However they are worded, all statements below give machine-learned estimates of the named method's results, not calculations or measurements. Some random noise has been added.

The ML-estimated r2SCAN+rVV10 functional places the work of separation for Sn(100) in contact with baddeleyite-type HfO2(001) across an interface containing 4.7e14 C atoms per square centimetre (remark: this method failed a lab check: a work of adhesion's change between two substrates) at about 0.7 J/m2.
ML-estimated r2SCAN interfacial dopant segregation energy for the Pd interstitial at the interface of Si(111) with an overlayer of Mo8P5 (relaxed from COD 1527600) (remark: an idealized interface): about -1.5 eV.
The short answer is that the ML-estimated r2SCAN+rVV10 relaxed separation work for the interface between Sn(100) and HfGeO4(001) (scheelite structure) containing S at a dose of 3.2e14 cm^-2 (remark: this method failed a lab check: a work of adhesion's change between two substrates) is about 0.6 J/m2.
System: one Si atom in place of a host Ca atom in the first coordination shell of an extra C atom between lattice sites in fluorite CaF2 (remark: all defects neutral); functional: ML-estimated HSE06; defect-defect binding energy: 4.51 eV.
For a substitutional S atom at the Si(001) face beneath a layer of RuO2 (remark: an idealized interface), the segregation energy (dopant energy at the best interface site minus that inside the semiconductor) expected from ML-estimated r2SCAN is -2.9 eV.
This section concerns the Al3Sc(111)/ZrC(001) (rock salt structure) boundary decorated with H at 0.75 monolayer coverage (remark: not checked against measurements), whose interfacial work of separation (both surfaces relaxed, impurity retained by the one that binds it more strongly) in ML-estimated r2SCAN is 1.20 J/m².
The ML-estimated HSE06 number for the neutral binding energy (referenced to the two isolated neutral defects, positive if pairing is favoured) of Be at a site normally held by C directly beside the Ge_C substitutional defect in C is about 2.4 eV.
In the case of a pair of adjacent defects in SiGe comprising the Pd_Ge substitutional defect and the In-on-Ge substitution, the pairing energy (isolated neutral defects minus neutral pair, positive if bound) from ML-estimated HSE06 is 0.2 eV.
Here the separation energy per unit area (after relaxation, impurity kept on the side that minimizes the energy) for the Ag(001)/anti-anatase-type Mo2N(001) junction incorporating O at a coverage of 1/3 ML (remark: this method has passed no lab check, and failed one on pairs that react) is given by ML-estimated r2SCAN+rVV10 as about 1.3 J/m².
Method: ML-estimated r2SCAN; property: interface segregation energy (lowest-energy interface site minus semiconductor bulk site); structure: the Ta interstitial at the interface of Mg on Si(110) (remark: an idealized interface); value: -1.56 eV.
Based on ML-estimated HSE06, the interstitial binding energy (relative to the existing neutral cluster and a distant neutral interstitial, positive if bound) for the Ag_i defect trapped by a vacancy with four Mg on neighbouring lattice sites in silicon is estimated at about 3.5 eV.
ML-estimated r2SCAN predicts the bulk-to-interface transfer energy (dopant energy at the best interface site minus that in the semiconductor) for one Ru atom in an interstitial position at the interface that Si3Ge(001) forms with amorphous Sc2O3 (remark: an idealized interface; a learned potential made the glass) to be -0.73 eV.
The stepwise interstitial binding energy that ML-estimated HSE06 assigns to a dopant-vacancy complex of composition Mg3V in Si (Fd-3m) after capturing Pt at an interstitial site (remark: all defects neutral) is 3.0 eV.
